Rough figures, taken from calculations and perturbed at random

approximate DFT (r2SCAN) gives Ta diffusing interstitially in zinc-blende boron nitride (+2 charge state, unpaired electrons: 1) a migration barrier (in all three dimensions) of 2.28 eV.